Values estimated by a neural network for real and hypothetical materials:

ML-DFT (r2SCAN) predicts that Ca₃UGa₈Fe (No. 160) has a plasma frequency of 2.31 eV.
ML-DFT (r2SCAN) gives Fe₄Co₃Si (No. 25) a plasma energy in r2SCAN of 5.06 eV.
ML-DFT (r2SCAN) gives Y₂RuNi₃ (No. 194) a plasma frequency of 2.77 eV.
ML-DFT (r2SCAN) gives Ti₆OsCu₅ (No. 71) a plasma energy in r2SCAN of 2.74 eV.
ML-DFT (r2SCAN) predicts that SrLaPdPt (No. 38) has a plasma frequency of 4.10 eV.
ML-DFT (r2SCAN) predicts that Nb₄FeMo₄W (No. 187) has a plasma frequency of 4.33 eV.
ML-DFT (r2SCAN) predicts that HfFe8 (I4/mmm) has a plasma frequency of 4.40 eV.
ML-DFT (r2SCAN) gives LaCrCu2 (Cmcm) a plasma frequency of 2.80 eV.